# Neural-network predictions (not simulated directly)

Crystal, Symmetry, System, Method, Remark, Result
La0.5Y0.5Al0.5Sc0.5O3/PbTi0.25Ge0.75O3 on LaAl0.5Ga0.5O3(001), -, -, an ML model of a dielectric-dependent hybrid + spin-orbit coupling, this method failed a lab check, electron barrier from the first layer into the second -2.73 eV
C15H18N2, P-1, point defect V(H), ML-r2SCAN with HSE06 band edges, further charges may be stable, transition level above valence band (+1/0) 0.68 eV